Surrogate-model predictions

* In2O3 (space group Ia-3), interstitial hydrogen diffusion, bixbyite, charge +1: ML-predicted r2SCAN hopping barrier for long-range diffusion 0.96 eV